Estimated by a model fitted to DFT

Within surrogate r²SCAN+rVV10, a niobium phosphide (001)/AlInP2 (100) [zincblende (110)] junction (remark: this method failed a lab check: work of separation) is found to have a work of separation of 2.8 J/m².
a ditantalum silicide (211)/silicon (111) junction was studied in surrogate r²SCAN+rVV10 (remark: this method failed a lab check: work of separation), where its work of separation equals 3.3 J/m².
R32 Ni3S2(10-11) on Im-3m Ra(100) was studied in surrogate r²SCAN+rVV10, where its work of separation equals 1.4 J/m².
a LaRu2 (111)/dinickel boride (110) junction was studied in surrogate r²SCAN+rVV10, where its work of separation equals 3.2 J/m².